ML estimates for materials that may not exist.

| Crystal | Theory | Remark | Result |
|---|---|---|---|
| amorphous Si₀.₈N₀.₂O₂.₁ on top of SiGe₃ | ML-r2SCAN with hybrid band edges | a learned potential made the glass; this method failed a lab check | band offset CBM(Si₀.₈N₀.₂O₂.₁) − CBM(SiGe₃) 3.5 eV |
| S-As-Se-Ga-Ge glass (23 at.% As, 11 at.% Se, 10 at.% Ga and 9 at.% Ge, balance S) | an ML model of a learned potential | - | mass density 3.4 g/cm3 |